Neural-network predictions for materials that may not exist (not calculations).

- yttrium indium oxide/Ba₀.₅Ca₀.₅HfO₃ on PbSnO₃(001): an ML model of a dielectric-dependent hybrid with spin–orbit coupling (remark: this method failed a lab check) valence band offset E_v(YInO₃) − E_v(Ba₀.₅Ca₀.₅HfO₃) 0.65 eV
- (130) Zr₄AlC₂ surface (Cmcm): ML-DFT-r2SCAN specific surface energy 1.80 J m⁻²
- RbAg₂FeF₈ (P1̄): ML-r2SCAN+U bulk modulus B 37.8 GPa
- amorphous alumina with a crystalline Zr₃TiC₄ overlayer: ML-DFT-r2SCAN (remark: a learned potential made the glass; this method failed a lab check) Φ_m,eff 4.31 eV
- (001) Pt₃Ge surface (C2/m): ML-DFT-r2SCAN specific surface energy 1.52 J m⁻²
- LiMg₃InTe₅ (P1): ML-r2SCAN+rVV10 effective mass of holes 1.15 m_e
- InAlAs (31.25% In)/indium arsenide on InP(001): ML-HSE06 with spin–orbit coupling (remark: this method failed a lab check) conduction band offset E_c(InAs) − E_c(In₀.₃₁₂₅Al₀.₆₈₇₅As) -0.96 eV
- monolayer palladium diselenide supported on tantalum carbide (100): ML-r2SCAN+rVV10 unrelaxed work of separation W_sep 1.49 J m⁻²
- Tl₃V₂Co₃Br₁₂F₆ (P31c): ML-r2SCAN+U effective mass of holes 2.44 m_e
- R-3m KLaTe2(10-14) on R-3m Sr3P2O8(0001): ML-r2SCAN+rVV10 with HSE06 band edges valence band offset E_v(KLaTe₂) − E_v(Sr₃P₂O₈) 2.65 eV
- W alloyed with Bi (T = 500 K): ML-DFT-r2SCAN ΔG_seg (bulk → GB) -2.33 eV
- (010) ThTi₂S₆ surface (Pc), from the bulk band edges: ML-DFT-r2SCAN E_vac − E_VBM 6.19 eV
- Hf₂Ga₁₄SnGeAs₁₄ (P3m1): ML-DFT-r2SCAN estimated band gap 0.00 eV
- amorphous Zr–Hf–La–O (23.5 at.% Zr, 6.1 at.% Hf, 4.4 at.% La and 65.9 at.% O): ML-r2SCAN+rVV10 (remark: a learned potential made the glass) ρ 6.32 g/cm3
- GeS (Pnma), Sb_Ge defect: ML-DFT-HSE06 (remark: further charges may be stable) charge-state transition level (+1/0) referenced to the VBM 1.42 eV
- AgAl₃As₂Se₂ (P2₁): ML-DFT-HSE06 high-frequency relative permittivity 6.93
- CdIn₄As₄S (R3m), Cu_Cd defect, in the growth that favours it most: ML-r2SCAN+rVV10 with HSE06 band edges (remark: further charges may be stable) midgap formation energy 0.65 eV
- Mn₄SeF₈ (Cc): ML-DFT-HSE06 estimated band gap 2.13 eV
- amorphous GaGeSbSe (atomic ratio Ga:Ge:Sb:Se = 6:10:13:71): an ML model of a learned potential ρ 4.56 g/cm3
- CaAgBiIn (F4̄3m): ML-DFT-r2SCAN estimated band gap 0.00 eV
- ZnIn2Se2S2 (P1), Ni on In's site, in the growth that favours it most: ML-r2SCAN+rVV10 with HSE06 band edges (remark: further charges may be stable) midgap formation energy 1.13 eV
- Pnma Ni2Si(100) on F-43m AlAs(111)A: ML-r2SCAN+rVV10 with HSE06 band edges (remark: this method failed a lab check) n-SBH 1.03 eV
- hexagonal tungsten carbide (112̄0)/orthorhombic indium(I) bromide (110) interface: ML-r2SCAN+rVV10 with HSE06 band edges (remark: this method failed a lab check) n-SBH 0.74 eV
- MgCdTeS (R3m): ML-DFT-HSE06 high-frequency relative permittivity 5.42
- Ga₂Te₂S (Cc): ML-r2SCAN and r2SCAN+rVV10 static dielectric constant κ 11.5
- MgHgCd₂Se₄ (I4̄2m), Y_Cd defect: ML-DFT-HSE06 (remark: further charges may be stable) charge-state transition level (+1/0) referenced to the VBM 1.61 eV
- SrCa₂S₃ (P3̄m1), Sr_Ca defect, in the growth that favours it most: ML-r2SCAN with HSE06 band edges (remark: further charges may be stable) midgap formation energy 0.10 eV
- ordered Cs₂Te₀.₂₅Se₀.₇₅ (Pnma): ML-r2SCAN and r2SCAN+rVV10 high-frequency relative permittivity 3.61
- amorphous C:H (47 at.% C and 53 at.% H, density 1.743 g/cm³): ML-r2SCAN+rVV10 (remark: a learned potential made the glass) modulus of elasticity in tension 94 GPa
- ordered Ga₀.₈Al₀.₂Sb (R3m), Vac_Ga⁰ defect, Ga-rich: ML-r2SCAN+rVV10 ΔE_f 2.21 eV
- Zn₃NI₂Br (Pm): ML-r2SCAN+rVV10 bulk modulus B 34.6 GPa
- CaIn2O4 (Fd-3m), Sn on In's site: ML-DFT-HSE06 (remark: further charges may be stable) charge-state transition level (+1/0) referenced to the VBM 3.57 eV